Estimates, from a fitted model

Each compound, then its ML-estimated longitudinal sound velocity [km/s]
Al0.96Cd0.01Sb0.99S0.04, 4.7
MgSr2Cs9Sb5, 2.4
SbZn3Cl11, 2.9
Ca4GeAs4, 4.6
BeGeSb2, 4.5
Cu3Cr2Si3O12, 7.6
SmCo2Si2, 6.2
SrTiNi2Sb2, 4.4